* YbBr2 in Pbca: ML-r2SCAN+SOC linear-in-k valence-band spin-splitting parameter 0.000 eV Å
* La3Mg2Zn4 intermetallic in I-4: ML-r²SCAN density ρ 5.4 g/cm3
* barium radium hafnium sulfide BaRa3Hf6S16 in C2/m, at 300 kelvin: ML-r2SCAN+rVV10 phononic part of the thermal conductivity 1.5 W/m·K
* Ga3Bi3Pt9Se4S2 in Pa-3: ML-r²SCAN average speed of sound 2.1 km/s
* La2NiIr3 intermetallic in R-3m: ML-r²SCAN width of the hyperbolic frequency range 0.00 eV
* Sc2Ga3NiPd intermetallic in C2/m: ML-r²SCAN v_l 5.3 km/s
* manganese copper carbide Mn2Cu2C in P-3m1: ML-r²SCAN spin polarization of the density of states at the Fermi level -8 %
* SrPt5Bi2 in Immm: ML-r²SCAN 400–700 nm absorption cross section per volume of a sphere in water in the small-particle limit 18 μm²/μm³